README: all listed values are machine-learned estimates of what the stated method would give and should not be cited as calculations or measurements. Some random noise has been added.

The entry for BN (P63/mmc) containing Sb on the N sublattice and substitutional Sr on the B site as nearest neighbours records the ML-estimated HSE06 binding energy (drop in energy from two distant neutral defects to one neutral pair) as about 3.6 eV.
The association energy (energy released on pairing, with all species neutral) that ML-estimated HSE06 assigns to the nearest-neighbour pair of Te on the O sublattice and one Cu atom in an interstitial position in Cu2O (Pn-3m) is 0.62 eV.
What does ML-estimated HSE06 give for the complex binding energy (sum of the two neutral formation energies minus that of the neutral pair) of a pair of adjacent defects in monolayer MoTe2 comprising Cd occupying one Te site and one Co atom in place of a host Te atom? 1.2 eV.
The ML-estimated HSE06 functional places the binding energy (drop in energy from two distant neutral defects to one neutral pair) for the S_i defect paired with a single B interstitial at nearest-neighbour distance in BN (F-43m) at about 4.6 eV.
If you need the binding energy (energy released when two neutral defects form a neutral pair) for the 1NN complex of the Cr_i defect with a single H interstitial in ZrO2, ML-estimated HSE06 gives 1.2 eV.
ML-estimated HSE06 | Co at an interstitial site adjacent to the Co interstitial in Y2O3 (Ia-3) | complex binding energy (sum of the two neutral formation energies minus that of the neutral pair) | about 1.9 eV
If ML-estimated HSE06 is used for the Cr interstitial next to Se substituting for P in InP, the resulting pair binding strength (energy by which the neutral pair lies below its separate neutral constituents) is 0.5 eV.
Modelling the defect formed when the V_Hf defect captures interstitial Pd in monoclinic HfO2 with ML-estimated HSE06, one finds that the defect-pair binding energy (all species neutral, positive for attraction) is about 8.3 eV.
Within the ML-estimated HSE06 approximation, the complex binding energy (sum of the two neutral formation energies minus that of the neutral pair) for the nearest-neighbour configuration of the Mo-on-Hf substitution and N substituting for O in hafnon, HfSiO4 takes the value 2.5 eV.
With ML-estimated HSE06, the pair binding energy (neutral charge states, negative if unbound) for the 1NN complex of the Bi_Ge substitutional defect with Bi at a site normally held by O in GeO2 (P42/mnm) is 3.31 eV.
As for Ru occupying one Sr site in the first coordination shell of an interstitial Au atom in tetragonal SrTiO3 (remark: all defects neutral), the pairwise binding energy with ML-estimated HSE06 comes out at about 4.78 eV.
In the ML-estimated HSE06 description of a single Bi atom replacing Ga adjacent to Sb on the O sublattice in β-Ga2O3, the defect-pair binding energy (all species neutral, positive for attraction) is about 2.4 eV.
